Rough figures, taken from calculations and perturbed at random

Formula; Symmetry; Case; Theory; Remark; Result
α-Al2O3; R-3c; Ga on Al's site next to Ge on Al's site; approximate HSE06; -; binding energy (positive if they attract) (Fermi level at the valence band's top) -0.2 eV
cubic CaF₂; -; vacancy-lanthanum pair (V_F–La_Ca); approximate HSE06; "the host may rearrange around La_Ca(-2); some electrons of La_Ca(-2) may be the host's own; a lower state of La_Ca(-2) may be missing"; binding energy (positive if they attract) (Fermi level at the conduction band's bottom) -0.65 eV
bixbyite Sc₂O₃; -; zirconium-aluminum pair (Zr_Sc–Al_Sc); approximate HSE06; -; binding energy (positive if they attract) (Al_Sc(0) + Zr_Sc(-1) → Al_Sc–Zr_Sc(-1)) 0.79 eV
zinc-blende GaAs; F-43m; Sn on Ga's site next to interstitial H; approximate HSE06; -; binding energy (positive if they attract) (between neutral defects) 1.59 eV
InGaZnO₄; No. 10; lithium-fluorine pair (Li_Zn–F_O), alloy in an ordered configuration; approximate HSE06; -; binding energy (positive if they attract) (F_O(+1) + Li_Zn(-1) → F_O–Li_Zn(0)) 0.47 eV
α-quartz SiO₂; No. 154; hydrogen-hafnium pair (Hᵢ–Hf_Si); approximate HSE06; -; binding energy (positive if they attract) (between neutral defects) -0.22 eV
monoclinic HfO₂; No. 14; lithium-lanthanum pair (Liᵢ–La_Hf); approximate HSE06; -; binding energy (positive if they attract) (La_Hf(-1) + Li_i(+1) → La_Hf–Li_i(0)) 0.49 eV
monoclinic ZrO₂; No. 14; hydrogen-carbon pair (Hᵢ–C_O); approximate HSE06; "C_O–H_i(+5) may not be converged; the host may rearrange around C_O(+4)"; binding energy (positive if they attract) (C_O(+4) + H_i(+1) → C_O–H_i(+5)) -0.1 eV
zinc-blende InP; F-43m; Sn on In's site next to a vacancy of P; approximate HSE06; -; binding energy (positive if they attract) (between neutral defects) 1.15 eV
diamond (C); -; phosphorus-germanium pair (P_C–Ge_C); approximate HSE06; -; binding energy (positive if they attract) (Fermi level at mid-gap) -2.07 eV
MgO; -; scandium-nitrogen pair (Sc_Mg–N_O); approximate HSE06; -; binding energy (positive if they attract) (between neutral defects) 4.92 eV
bixbyite In₂O₃; No. 206; hydrogen-carbon pair (Hᵢ–C_O); approximate HSE06; the host may rearrange around C_O–H_i(+3); binding energy (positive if they attract) (C_O(+2) + H_i(+1) → C_O–H_i(+3)) 0.38 eV
rutile SnO₂; No. 136; indium-indium pair (In_Sn–In_Sn); approximate HSE06; -; binding energy (positive if they attract) (between neutral defects) 0.91 eV
GaN; -; lithium-beryllium pair (Li_Ga–Be_Ga); approximate HSE06; the host may rearrange around Be_Ga–Li_Ga(0); binding energy (positive if they attract) (between neutral defects) 1.23 eV
beta-Si₃N₄; No. 176; magnesium-magnesium pair (Mg_Si–Mg_Si); approximate HSE06; -; binding energy (positive if they attract) (Mg_Si(-2) + Mg_Si(-1) → Mg_Si–Mg_Si(-3)) -0.36 eV
diamond-cubic Ge; Fd-3m; P on Ge's site next to P on Ge's site; approximate HSE06; -; binding energy (positive if they attract) (P_Ge(+1) + P_Ge(+1) + 2 e⁻ → P_Ge–P_Ge(0)) -0.05 eV